{"compound": "NaGaW2O8", "space_group": "P-3, No. 147", "method": "ML-r2SCAN", "average electron effective mass [m_0]": 5.1}
{"compound": "AgSbSe2 (silver antimony diselenide)", "space_group": "Cc, No. 9", "method": "ML-r2SCAN", "average electron effective mass [m_0]": 0.39}
{"compound": "KSb2", "space_group": "C2/m, No. 12", "method": "ML-r2SCAN+rVV10", "average electron effective mass [m_0]": 0.244}
{"compound": "KNa2TlFe4Cl16", "space_group": "Ima2, No. 46", "method": "ML-r2SCAN+U+rVV10", "average electron effective mass [m_0]": 35}
{"compound": "CsTlFe2F8", "space_group": "P-3, No. 147", "method": "ML-r2SCAN+U+rVV10", "average electron effective mass [m_0]": 34}
{"compound": "NH4Rb4Mn2Cl9", "space_group": "I-4m2", "method": "ML-r2SCAN+rVV10", "average electron effective mass [m_0]": 6.2}
{"compound": "SnGe4Te5", "space_group": "R3m", "method": "ML-r2SCAN+rVV10", "average electron effective mass [m_0]": 0.211}
{"compound": "Na2Zn2O3", "space_group": "P21/c, No. 14", "method": "ML-r2SCAN", "average electron effective mass [m_0]": 0.29}
{"compound": "Al6Si8Te3O32", "space_group": "P21/c, No. 14", "method": "ML-r2SCAN+U", "average electron effective mass [m_0]": 5.0}
{"compound": "Nd2ZnO4", "space_group": "I4/mmm, No. 139", "method": "ML-r2SCAN", "average electron effective mass [m_0]": 0.45}
{"compound": "ZrNb(NH)(NH2)", "space_group": "Pnma, No. 62", "method": "ML-r2SCAN+rVV10", "average electron effective mass [m_0]": 0.71}
{"compound": "Rb2CaCdBr6", "space_group": "P21/c, No. 14", "method": "ML-r2SCAN+rVV10", "average electron effective mass [m_0]": 0.43}
{"compound": "V2Co3Bi3PO15", "space_group": "C2", "method": "ML-r2SCAN+U", "average electron effective mass [m_0]": 4.5}
{"compound": "Cs2YReN4", "space_group": "Pmn21, No. 31", "method": "ML-r2SCAN", "average electron effective mass [m_0]": 1.28}
{"compound": "La2NiO3(O2)", "space_group": "Cc", "method": "ML-r2SCAN+U", "average electron effective mass [m_0]": 2.48}
{"compound": "Hg7Te2I2F4", "space_group": "P21/c, No. 14", "method": "ML-r2SCAN", "average electron effective mass [m_0]": 0.43}